ML-r2SCAN gives a NiAl/Ge (111) stack a specific interfacial energy of 1.1 J m⁻².